# Approximate values from a learned model for materials that may not exist (not calculations)

Crystal  Space group  System  Method  Remark  Result
Gd7YO12  I212121  Gd and Y on each other's sites, charge: 0  ML-DFT-r2SCAN  -  energy to exchange two nearby atoms -0.03 eV
Ba5Cu3  I4/mcm  (101) surface  ML-DFT-r2SCAN  -  surface energy 0.38 J/m2
amorphous Si94Sr6 oxide  -  -  ML-r2SCAN with HSE06's shift  a learned potential made the glass; this method failed a lab check  predicted Tauc gap 7.28 eV
interface of InGaP (12.5% In) with GaP, strained to GaP (001)  -  -  ML-HSE06 + SOC  this method failed a lab check  electron barrier from the first layer into the second 0.03 eV
TiAlLaSrO6  F-43m  neutral strontium vacancy, Sr-rich conditions  ML-DFT-r2SCAN  -  formation energy 9.63 eV
scandium disilicate  P2_1/c  -  ML-DFT-r2SCAN  without LO-TO splitting  highest zone-center phonon 1146 cm-1
TbFeAl2  Cmcm  -  ML-DFT-r2SCAN  4f levels left out  predicted band gap 0.00 eV
WLuLaB6  Pbam  -  ML-DFT-r2SCAN  -  shear modulus 179 GPa
Cr(SO4)(OH)·H2O  P2_1/c  -  ML-r2SCAN+rVV10  -  formation energy -1.57 eV/atom
RuGdO4  P-1  -  ML-r2SCAN and HSE06  -  static dielectric constant 27.5
Mo4InSe8  F-43m  interstitial selenium, optimal growth conditions for forming the defect  ML-r2SCAN+rVV10 with HSE06 band edges  further charges may be stable  formation energy with Fermi level in mid gap 2.45 eV
Ir2ZnSe4  P4/mbm  -  ML-DFT-r2SCAN  -  formation energy -0.41 eV/atom
AlGe8Bi  Imm2  -  ML-r2SCAN+rVV10  -  bulk modulus 65 GPa
interface of Sr0.5Pb0.5HfO3 with PbTiO3, strained to SrTiO3 (001)  -  -  an ML model of a dielectric-dependent hybrid + SOC  this method failed a lab check  electron barrier from the first layer into the second -1.36 eV
Au4Pr3AcO12  Pm  -  ML-DFT-r2SCAN  -  formation energy -2.03 eV/atom
Zn3Sb2O6  Pbam  -  ML-DFT-r2SCAN  -  static dielectric constant 9.9